Calculated results with some random noise added

Task: estimate the approximate HSE result for N on C's site next to O on C's site in 4H-SiC (P63mc).
Answer: binding energy (positive if they attract) (N_C(+1) + O_C(0) + 2 e⁻ → N_C–O_C(-1)) 0.38 eV

Q: What does approximate HSE give for a nearest-neighbor Y_Al–Ca_Al pair in wurtzite AlN?
A: The binding energy (positive if they attract) (Ca_Al(0) + Y_Al(0) → Ca_Al–Y_Al(0)) is -0.09 eV.

Q: What does approximate HSE give for a nearest-neighbor Li_Zn–Ag_Zn pair in B4 ZnO (remark: Li_Zn probably holds its hole too weakly here)?
A: The binding energy (positive if they attract) (Ag_Zn(-1) + Li_Zn(-1) → Ag_Zn–Li_Zn(-2)) is -0.89 eV.

Q: What does approximate HSE give for a nearest-neighbor S_O–C_O pair in monoclinic HfO2 (remark: the host may rearrange around C_O–S_O(+8); C_O–S_O(+8) may not be converged; the host may rearrange around C_O(+6); C_O(+6) may not be converged; a level of C_O–S_O may be missing)?
A: The binding energy (positive if they attract) (C_O(+6) + S_O(+2) → C_O–S_O(+8)) is -1.28 eV.

Q: What does approximate HSE give for a nearest-neighbor V_B–N_B pair in h-BN (remark: N_B–v_B(+3) can rearrange into a lower defect; a lower state of N_B–v_B(+3) may be missing; N_B–v_B(+3) may not be converged; N_B(+2) may not be converged; v_B can rearrange into a lower defect)?
A: The binding energy (positive if they attract) (N_B(+2) + v_B(0) + h⁺ → N_B–v_B(+3)) is 3.85 eV.

Q: What does approximate r²SCAN give for Zn migration by the vacancy mechanism in TaN (P-6m2) (WC-type, on Ta's site, paired with a vacancy of Ta)?
A: The migration barrier (within the (0 0 1) plane) is 2.95 eV.

Task: estimate the approximate HSE result for a nearest-neighbor N_O–F_O pair in monoclinic ZrO2 (P21/c).
Answer: binding energy (positive if they attract) (Fermi level at the conduction band's bottom) 0.26 eV

Task: estimate the approximate HSE result for a nearest-neighbor H_i–C_N pair in beta-Si3N4.
Answer: transition level above valence band (0/-2) 4.87 eV

Q: What does approximate HSE give for a nearest-neighbor V_O–N_O pair in ZrHfO4 (Pc) (compositionally ordered alloy) (remark: the host may rearrange around N_O–v_O(+7); N_O–v_O(+7) may not be converged; the host may rearrange around N_O(+7); N_O(+7) may not be converged; a level of N_O–v_O may be missing)?
A: The binding energy (positive if they attract) (Fermi level at the host's own trapped hole's level) is -0.75 eV.

Task: estimate the approximate r²SCAN result for O-vacancy-assisted migration of O-site C in wurtzite BeO (doubly negative) (remark: At the highest saddle the closed shell isn't the lowest electronic state).
Answer: migration barrier (within the (0 0 1) plane) 5.44 eV

Q: What does approximate r²SCAN give for Si interstitial migration in θ-Al2O3 (net charge +4) (remark: In r2SCAN a form with the displaced host atom further from the guest, or the host further rearranged, lies up to 0.2 eV below the lowest compact form)?
A: The migration barrier (along [0 1 0]) is 1.82 eV.

Task: estimate the approximate HSE result for S on O's site next to Ti on Ga's site in β-Ga2O3 (C2/m).
Answer: transition level above valence band (+1/0) 3.49 eV

Task: estimate the approximate HSE result for a nearest-neighbor F_i–C_Ga pair in hexagonal GaN (remark: C_Ga–F_i can rearrange into a lower defect; F_i can rearrange into a lower defect).
Answer: binding energy (positive if they attract) (Fermi level at the conduction band's bottom) 1.53 eV

Q: What does approximate HSE give for Ga on Mg's site next to interstitial H in MgO (Fm-3m)?
A: The binding energy (positive if they attract) (Fermi level at mid-gap) is -0.16 eV.

Q: What does approximate HSE give for a nearest-neighbor Na_i–In_Si pair in diamond cubic Si (Fd-3m)?
A: The binding energy (positive if they attract) (between neutral defects) is 2.1 eV.

Q: What does approximate HSE give for a nearest-neighbor Mg_Si–Al_Si pair in quartz (SiO2) (P3221) (remark: the host may rearrange around Al_Si–Mg_Si(+2); the host may rearrange around Al_Si–Mg_Si(+1))?
A: The transition level above valence band (+2/+1) is 0.12 eV.